Estimated by a model fitted to DFT

zincblende Si$_{0.5}$Ge$_{0.5}$, beryllium–oxygen defect pair ($\mathrm{Be_{i}}$–$\mathrm{O_{Ge}}$), compositionally ordered alloy by ML-HSE (remark: shallow levels aren't counted) => transition level above valence band (+1/0) 0.26 eV
Al2O3 (C2/m), Ag migration by the interstitial mechanism, θ-phase, charge +2 by ML-estimated HSE => migration barrier 0.45 eV
4H-silicon carbide (#186), pair made of a vanadium-on-silicon substitution and a tantalum-on-carbon substitution by estimated HSE => binding energy (positive if they attract) (Ta_C(+2) + vanadium_Si(+1) → Ta_C–vanadium_Si(+3)) 0.44 eV
HfZrO4 (Pc), Ge on Hf's site next to a vacancy of O, an ordered alloy by ML-estimated HSE => binding energy (positive if they attract) (Ge_Hf(0) + v_O(0) → Ge_Hf–v_O(0)) 1.64 eV
cuprite cuprous oxide, scandium–silver defect pair (ScCu–AgCu) by ML-estimated HSE => binding energy (positive if they attract) (Ag_Cu(0) + Sc_Cu(+2) → Ag_Cu–Sc_Cu(+2)) 0.18 eV
zinc selenide, indium–barium defect pair (InZn–BaZn) by ML-estimated HSE => binding energy (positive if they attract) (Ba_Zn(0) + In_Zn(+1) → Ba_Zn–In_Zn(+1)) 0.02 eV
niobium, diffusion of niobium-site tellurium via niobium vacancies by ML-estimated r²SCAN => migration barrier 1.15 eV
wurtzite ZnO (P63mc), Sb on Zn's site next to Zr on Zn's site by ML-HSE (remark: shallow levels aren't counted) => transition level above valence band (+2/+1) 2.35 eV
IGZO (#10), sodium–germanium defect pair (NaIn–GeGa), compositionally ordered alloy by estimated HSE => binding energy (positive if they attract) (Fermi level at the conduction band's bottom) 0.69 eV
lithium tantalate (#161), $\mathrm{H_{i}}$ migration, rhombohedral, singly negative by ML-estimated HSE => migration barrier 0.75 eV
A-type lanthanum oxide, zinc–strontium defect pair (ZnLa–SrLa) by ML-predicted HSE => binding energy (positive if they attract) (Sr_La(-1) + Zn_La(+1) → Sr_La–Zn_La(0)) 0.53 eV
aluminum nitride, manganese–lithium defect pair ($\mathrm{Mn_{i}}$–$\mathrm{Li_{Al}}$) by estimated HSE (remark: shallow levels aren't counted) => transition level above valence band (0/-1) 3.36 eV
β-silicon nitride, boron–silver defect pair (BSi–AgSi) by surrogate HSE (remark: shallow levels aren't counted) => transition level above valence band (+1/0) 0.04 eV
disilicon dinitride oxide (#36), nickel–potassium defect pair ($\mathrm{Ni_{i}}$–$\mathrm{K_{i}}$) by surrogate HSE (remark: shallow levels aren't counted) => transition level above valence band (+1/-1) 4.86 eV
zinc-blende GaAs (F-43m), Ge on Ga's site next to interstitial Na by ML-predicted HSE => binding energy (positive if they attract) (between neutral defects) -0.03 eV
tungsten disulfide (#194), $\mathrm{Hf_{i}}$ migration, bulk 2H, net charge +4 by ML-predicted r²SCAN => migration barrier 1.57 eV
c-indium oxide, oxygen–iodine defect pair ($\mathrm{O_{i}}$–$\mathrm{I_{O}}$) by ML-HSE => binding energy (positive if they attract) (I_O(+1) + O_i(0) → I_O–O_i(+1)) 0.4 eV
2H-tungsten diselenide (#194), tantalum–gallium defect pair (TaW–GaW) by surrogate HSE (remark: shallow levels aren't counted) => transition level above valence band (-2/-3) 1.01 eV
zirconia (#14), $\mathrm{Cd_{i}}$ migration, monoclinic, net charge 0 by estimated r²SCAN => migration barrier 2.12 eV
germanium, $\mathrm{Br_{i}}$ migration, singly negative by estimated r²SCAN => migration barrier 1.19 eV
wurtzite GaN (P63mc), interstitial Be next to interstitial Li by estimated HSE => binding energy (positive if they attract) (between neutral defects) -0.13 eV
carbon (#227), bismuth–arsenic defect pair (BiC–AsC) by ML-estimated HSE => binding energy (positive if they attract) (As_C(+1) + Bi_C(+1) → As_C–Bi_C(+2)) -3.13 eV
silicon, calcium–arsenic defect pair (CaSi–AsSi) by ML-estimated HSE => binding energy (positive if they attract) (As_Si(+1) + Ca_Si(-1) → As_Si–Ca_Si(0)) 1.15 eV
CdTe (F-43m), Pt migration by the interstitial mechanism, zinc-blende, charge 0 by ML-estimated HSE => migration barrier 0.66 eV
monoclinic gallium oxide, fluorine–lithium defect pair ($\mathrm{F_{i}}$–$\mathrm{Li_{Ga}}$) by ML-estimated HSE (remark: shallow levels aren't counted) => transition level below conduction band (+1/0) 3.14 eV
zirconium silicate (#141), pair made of vanadium at an interstitial site and a molybdenum-on-silicon substitution by ML-predicted HSE => binding energy (positive if they attract) (Mo_Si(0) + vanadium_i(+1) → Mo_Si–vanadium_i(+1)) 1.07 eV
cubic Y2O3 (Ia-3), Al on Y's site next to In on Y's site by ML-predicted HSE => binding energy (positive if they attract) (Al_Y(+1) + In_Y(0) → Al_Y–In_Y(+1)) 0.29 eV
zinc-blende InP (F-43m), Na on In's site next to a vacancy of In by ML-predicted HSE => binding energy (positive if they attract) (between neutral defects) 1.48 eV
low quartz (silica), lithium–carbon defect pair ($\mathrm{Li_{i}}$–$\mathrm{C_{O}}$) by ML-predicted HSE => binding energy (positive if they attract) (C_O(0) + Li_i(+1) → C_O–Li_i(+1)) -0.04 eV
rutile SnO2 (P42/mnm), Re on Sn's site next to interstitial Na by ML-estimated HSE => binding energy (positive if they attract) (Re_Sn(+1) + Na_i(+1) + e⁻ → Re_Sn–Na_i(+1)) -0.24 eV
molybdenite (molybdenum disulfide) (#194), tantalum–calcium defect pair (TaMo–CaMo) by surrogate HSE (remark: shallow levels aren't counted) => transition level above valence band (-1/-2) 0.72 eV
rhombohedral lanthanum aluminate (#167), vacancy–copper defect pair (VLa–CuLa) by surrogate HSE => binding energy (positive if they attract) (Cu_La(-2) + v_La(-3) → Cu_La–v_La(-5)) -0.53 eV